Surrogate-model predictions

crystal; theory; remark; ideal work of separation [J/m2]
hexagonal ZrB₂(112̄0) on top of tetragonal FePt(001); ML-r²SCAN+rVV10; -; 4.4
cubic Ba₂MgWO₆(100) on top of tetragonal BaMoO₄(001); ML-r²SCAN+rVV10; -; 1.1
cubic Lu₂Ti₂O₇(100) on top of tetragonal Ca₄As₂O(001); ML-r²SCAN+rVV10; -; 1
Fm-3m Rb2S(111) on P21 Te2O5(100); ML-r²SCAN+rVV10; -; 0.7
trigonal Ti₃O(0001) on top of CrSi2-type TaGe₂(0001); ML-r²SCAN+rVV10; -; 4.8
P63/mmc Ru(0001) on C2/m Ni3Sn4(001); ML-r²SCAN+rVV10; -; 3.5
rhombohedral ZrCl₂(0001) on top of SiC(110) [F4̄3m]; ML-r²SCAN+rVV10; -; 0.3
interface between K(110) and NbC(110) (rock salt type); ML-r²SCAN+rVV10; this method has passed no lab check, and failed one on pairs that react; 1.1
F-43m Li2AgSb(110) on Pnma Ca3SiO(100); ML-r²SCAN+rVV10; -; 1
cubic NaCl(100) on top of orthorhombic Ba₂In₂O₅(100); ML-r²SCAN+rVV10; -; 0.4
cubic CoCr₂O₄(110) on top of orthorhombic SrN₆(011); ML-r²SCAN+rVV10; -; 1.2
hexagonal Ru(101̄0) on top of hexagonal NiAs(101̄1); ML-r²SCAN+rVV10; -; 3.8
tetragonal Ti₃Ge(101) on top of tetragonal FePt(100); ML-r²SCAN+rVV10; -; 4.8
cubic ZrMo₂(111) on top of cubic Sc₃InN(100); ML-r²SCAN+rVV10; -; 3.3
TaN(101̄0) [P6̄m2] on top of monoclinic Pt₃Si(110); ML-r²SCAN+rVV10; -; 2.1
rhombohedral LaAlO₃(011̄2) on top of tetragonal TmOI(001); ML-r²SCAN+rVV10; -; 0.4
CaCu5-type YCo₅(0001) on top of cubic KCl(110); ML-r²SCAN+rVV10; this method failed a lab check: work of separation; 0.6
rhombohedral Ni₃Se₂(112̄0) on top of orthorhombic ScGe₂(021); ML-r²SCAN+rVV10; -; 2.9
orthorhombic Fe₃Al₂Si₄(010) on top of cubic Nb₃Pt(110); ML-r²SCAN+rVV10; -; 4.3
cubic BAs(110) on top of hexagonal BeO(112̄0); ML-r²SCAN+rVV10; -; 0.3
hexagonal TaB₂(101̄2) on top of CsCl-type TiRe(110); ML-r²SCAN+rVV10; -; 4.9
pyrite-type PtAs₂(100) on top of matlockite-type NdOCl(001); ML-r²SCAN+rVV10; -; 0.6
cubic MgPd(100) on top of rhombohedral MoB₂(101̄4); ML-r²SCAN+rVV10; -; 3.1
hexagonal MgB₂(101̄1) on top of delafossite PtCoO₂(0001); ML-r²SCAN+rVV10; -; 5.2